Estimated by a model fitted to DFT

crystal, theory, remark, work of separation [J/m²]
Pm-3m RuAl(110) on F-43m SiC(100), ML-predicted r²SCAN+rVV10, this method failed a lab check: work of separation, 5.5
gold(111)/YCuS₂(100) interface, ML-predicted r²SCAN+rVV10, this method failed a lab check: work of separation, 0.8
nickel germanide (101)/zirconium monogermanide (001) interface, ML-predicted r²SCAN+rVV10, -, 2.7
P4/mcc TaTe4(100) on I-4 BAsO4(100), ML-predicted r²SCAN+rVV10, this method failed a lab check: work of separation, 0.2
Pm-3m TiIr3(110) on Pnma SrRuO3(010), ML-predicted r²SCAN+rVV10, -, 4.1
Fm-3m HoN(100) on P-421m BaTe3(001), ML-predicted r²SCAN+rVV10, -, 0.5
film of titanium(0001) on tetragonal zirconia-type zirconia(101), ML-predicted r²SCAN+rVV10, this method failed a lab check: a work of adhesion's change between two substrates, 2.9
YCu₅(0001)/palladium diarsenide (111) interface, ML-predicted r²SCAN+rVV10, -, 2.9
zinc gallium selenide (100)/copper tantalum sulfide (100) interface, ML-predicted r²SCAN+rVV10, -, 0.5
scandium trialuminide (100)/hafnium triselenide (001) interface, ML-predicted r²SCAN+rVV10, this method failed a lab check: work of separation, 1.2
P63/mmc Nb2AlC(0001) on Pn-3m Cu2O(111), ML-predicted r²SCAN+rVV10, this method failed a lab check: work of separation, 4.5
vanadium aluminum carbide (0001)/NdMg₂(100) interface, ML-predicted r²SCAN+rVV10, -, 3